Rough figures, taken from calculations and perturbed at random

{"formula": "2H-MoS2", "sg": "P63/mmc", "case": "Ta_Mo substitution next to the S vacancy", "xc": "approximate HSE06", "binding energy (positive if they attract) (Fermi level at mid-gap) [eV]": 0.22}